Surrogate-model predictions

estimated HSE06 run on zinc-blende InP, nearest-neighbor pair of titanium replacing an indium atom and tantalum replacing an indium atom (remark: shallow levels aren't counted) finished: +2/+1 level relative to the VBM = 0.79 eV
ML-HSE06 run on monoclinic HfO2 (P21/c), first-neighbour pair formed by the Hf_i defect and the La-on-Hf substitution (remark: shallow levels aren't counted) finished: transition level above valence band (+3/+2) = 3.69 eV
surrogate HSE06 run on alpha-Al2O3, C on Al's site next to interstitial Be (remark: shallow levels aren't counted) finished: ε(-1/-2) above the valence band maximum = 6.33 eV
ML-estimated HSE06 run on C (Fd-3m), Au_C-Sn_C complex (remark: shallow levels aren't counted) finished: thermodynamic 0/-1 level above the valence band = 2.09 eV